# Neural-network predictions for possibly hypothetical materials (not first-principles results)

When LaBiCo$_2$O$_6$ (space group Pmc2$_1$) is calculated with ML-r²SCAN+U, the predicted volume deformation potential of the band gap a$_V$ is 0.36 eV.
When potassium lutetium tetrafluoride (space group Pnma) is calculated with ML-r²SCAN+U and HSE06, the ω$_{LO}$,max is 499 cm^-1.
When Fr3Hg2Cl2Br5 (space group I4/mmm) is calculated with ML-r²SCAN+rVV10, the density-of-states mass m$_d$* for holes is 2.57 m_e.
We ran ML-r2SCAN on Zr3Sc5SiIr4W3 (space group P4/mmm) and found that its density of states at the Fermi energy is 0.586 per eV per atom.
When Fm-3m HfN(100) on Fm-3m MgSe(100) is calculated with ML-r²SCAN+rVV10, the potential step due to the interface dipole is -0.63 eV.
We ran ML-r2SCAN on Sr2Ni3ZnSb4 (space group P-4m2) and found that its unscreened free-carrier plasma energy ħω_p is 3.70 eV.
We ran ML-r2SCAN on Hf4Al (space group I4/m) and found that its width of the energy range where the principal components of Re ε differ in sign is 0.000 eV.
When MgPt2Zn2 (space group I4/mmm) is calculated with ML-r2SCAN, the predicted band gap with SOC is 0.00 eV.
We ran ML-r2SCAN on Hf$_2$TiMo$_3$As$_6$ (space group P6$_3$mc) and found that its interband imaginary permittivity ε″ at 2 eV is 19.8.
We ran ML-r2SCAN on La5Y15Si4Ge12S4 (space group P4mm) and found that its calculated density is 5.42 g/cc.
When C$_6$H$_2$KN$_3$O$_7$ (space group P2$_1$/m) is calculated with ML-r2SCAN, the pressure derivative of the band gap is -64 meV/GPa.
When MgFeHfVO$_6$ (space group R3) is calculated with ML-r²SCAN+U, the energetic preference for ferromagnetism over the lowest-lying alternative ordering is -66 meV per magnetic atom.
When Ba$_{16}$Y$_8$Si$_3$As$_9$Se$_9$ (space group P4/mmm) is calculated with ML-r²SCAN+rVV10, the 400–700 nm absorption cross section per volume of a sphere in water in the small-particle limit is 9.3 μm²/μm³.
We ran ML-r2SCAN on FeNi$_4$Se (space group C2/m) and found that its transport spin polarization P$_t$ is 50 %.
We ran ML-r²SCAN+U on TlMoH$_2$Br$_8$ (space group P$\bar{1}$) and found that its vibrational Helmholtz free energy at 298 K is -30 meV atom⁻¹.
We ran ML-r²SCAN with HSE06 band edges on the point defect Te$_{\mathrm{Bi}}$ in HoPdBi (space group F$\bar{4}$3m) (defect formation energy minimized over growth conditions) (remark: further charges may be stable) and found that its charge-state 0 formation energy (E$_F$ at the VB maximum) is 0.77 eV.